Machine-learning estimates, not calculations

formula & symmetry & system & theory & result \\
\hline
monoclinic HfO2 & P21/c & N on O's site next to Na on Hf's site & ML-estimated HSE & binding energy (positive if they attract) (N_O(-1) + Na_Hf(-3) → N_O–Na_Hf(-4)) -1.07 eV \\
GaN (gallium nitride) & - & substitutional In on the Ga site complexed with a Ga vacancy (In_Ga–V_Ga) & ML-predicted HSE & binding energy (positive if they attract) (Fermi level at mid-gap) 0.14 eV \\
β-gallium oxide & No. 12 & substitutional Mg on the Ga site complexed with substitutional Y on the Ga site (Mg_Ga–Y_Ga) & ML-estimated HSE & binding energy (positive if they attract) (Mg_Ga(-1) + Y_Ga(0) → Mg_Ga–Y_Ga(-1)) 0.04 eV \\
α-quartz SiO2 & P3221 & F on O's site next to Zn on Si's site & ML-HSE & binding energy (positive if they attract) (F_O(+1) + Zn_Si(-1) → F_O–Zn_Si(0)) 2.76 eV \\